About these data: all values are estimated by a machine-learned model of the named method and are neither calculated nor measured. Some random noise has been added.

Note on an overlayer of Ag(111) on W2C(101) (ζ-Fe2N structure) with 3.5 atoms/nm² of Ti at the buried interface (remark: not checked against measurements): work of separation (relaxed separated slabs minus the joined interface, per unit area, with the impurity on its preferred side) with surrogate r2SCAN is 2.32 J/m2.
In this work, the segregation energy (best interface site versus semiconductor bulk, negative values favour pile-up) for amorphous TiO2 on Si(001) with an extra O atom between lattice sites at the interface (remark: an idealized interface; a learned potential made the glass) at the surrogate r2SCAN level is -1.16 eV.
At the surrogate r2SCAN level, the segregation energy (final minus initial energy as the dopant leaves the semiconductor interior for the best interface site) for substitutional Ge on the Si site sitting between the Mo3Ga film and the Si(110) surface (remark: an idealized interface) is -0.19 eV.
We consider a single Na atom replacing Zn in the first coordination shell of an interstitial Ta atom in ZnTe (F-43m), for which the surrogate HSE06 neutral binding energy (referenced to the two isolated neutral defects, positive if pairing is favoured) is 2.4 eV.
Entry for Sb(0001)/Re-ended rhenium diboride-type ReB2(0001) with O at 13.8 atoms per nm² between film and substrate (remark: this method has passed no lab check, and failed one on pairs that react): surrogate r2SCAN+rVV10 work of separation (relaxed, with the impurity staying on whichever surface gives the lower energy) = 0.46 J/m2.
The binding energy (cost of moving the two defects far apart, all species neutral) obtained with surrogate HSE06 for As at a site normally held by O and an interstitial Mo atom side by side in bixbyite Y2O3 is 3.62 eV.
Applied to a pair of adjacent defects in silicon comprising the F_i defect and substitutional Sc, surrogate HSE06 gives the binding energy (neutral pair relative to its separate neutral parts, positive if bound) as about 2.0 eV.
In surrogate HSE06, the neutral-pair binding energy associated with one Ag atom in an interstitial position next to Br substituting for Si in silicon is 1.5 eV.
In surrogate HSE06, the neutral binding energy (referenced to the two isolated neutral defects, positive if pairing is favoured) associated with the 1NN complex of the C_Si substitutional defect with the Ge_Si substitutional defect in Si2N2O (Cmc21) is about 1.2 eV.
In the surrogate r2SCAN description of Te substituting for Si where amorphous Zn0.7Zr0.3O1.3 meets Si(001) (remark: an idealized interface; a learned potential made the glass), the best-site segregation energy (interface minus semiconductor interior) is -0.8 eV.
In this work, the relaxed separation energy per unit area for V-ended cubic perovskite-type SrVO3(001) coated with Au(111), with 1.0e15 atoms/cm² of S at the boundary (remark: this method has passed no lab check, and failed one on pairs that react) at the surrogate r2SCAN+rVV10 level is 0.8 J/m².
In the surrogate r2SCAN description of an interface holding 9.2 atoms of N per square nanometre between W(110) and Y2SiO5(-111) (X2 oxyorthosilicate structure) (remark: not checked against measurements), the impurity-modified work of separation is 0.75 J/m2.
